In place of calculations or measurements, all entries below give a machine-learned model's estimate of what the named method would yield. Some random noise has been added.

According to ML-estimated HSE06 hybrid DFT, the binding energy (positive if they attract) (between neutral defects) for Cl on C's site next to Co on Si's site in 3C-SiC (F-43m) equals 3.58 eV.
Note that the ML-estimated HSE06 hybrid DFT binding energy (positive if they attract) (between neutral defects) for interstitial Cu next to interstitial Hf in CuAu-I ordered InGaAs2 (P-4m2, an ordered alloy) is about 0.76 eV.
The complex binding energy (sum of the two neutral formation energies minus that of the neutral pair) for substitutional Si on the Te site and a single B adatom side by side in ML MoTe₂, according to ML-estimated HSE06 hybrid DFT, is 0.48 eV.
Going by ML-estimated HSE06 hybrid DFT, the E<sub>bind</sub> for neutral pair from neutral constituents (positive = bound) for a Fe–Re defect pair (Fe<sub>i</sub>–Re<sub>W</sub>) in 2H-WS<sub>2</sub> should be 0.9 eV.
The table lists the ML-estimated HSE06 hybrid DFT E_b (isolated defects minus complex) for neutral pair from neutral constituents for Hf on B's site next to interstitial Ta in BN (F-43m) as about 0.4 eV.
For a strontium–palladium defect pair (Sr(Zn)–Pd(i)) in ZnTe (zinc telluride), the binding energy (positive if they attract) (between neutral defects) expected from ML-estimated HSE06 hybrid DFT is about 0.7 eV.
ML-estimated HSE06 hybrid DFT predicts the binding energy Eb (positive if bound) for neutral pair from neutral constituents for the V_O–Li_Be complex in wurtzite beryllium monoxide to be 6.0 eV.
With exchange and correlation described by ML-estimated HSE06 hybrid DFT, the binding energy (positive if they attract) (between neutral defects) for Pd on Cu's site next to interstitial Au in Cu2O (Pn-3m) is 1.6 eV.
If you need the pairing energy for neutral pair from neutral constituents (energy cost of separating the pair) for Pt replacing Zn complexed with Na at an interstitial site in ZnTe, ML-estimated HSE06 hybrid DFT gives 1.09 eV.
Based on ML-estimated HSE06 hybrid DFT, the pair binding energy for neutral defects (energy cost of separating the pair) for the complex formed by cobalt at an interstitial site and platinum at an interstitial site (Co$_{\mathrm{i}}$–Pt$_{\mathrm{i}}$) in cubic Y$_2$O$_3$ (Ia$\bar{3}$) is estimated at about 1.61 eV.
Here the Eb for neutral pair from neutral constituents (positive if bound) for the Co-N pair (Co(Ga)–N(i)) in indium gallium zinc oxide (P2/m, long-range-ordered alloy) is given by ML-estimated HSE06 hybrid DFT as 2.2 eV.
This section concerns one Pd atom adsorbed on the sheet next to an adsorbed H atom in ML WS₂, whose binding energy (separated minus paired, all defects neutral) in ML-estimated HSE06 hybrid DFT is 2.17 eV.
ML-estimated HSE06 hybrid DFT | an oxygen vacancy adjacent to a cobalt atom occupying a titanium lattice site in tetragonal strontium titanate (I4/mcm) | binding energy (positive if they attract) (between neutral defects) | 3.0 eV
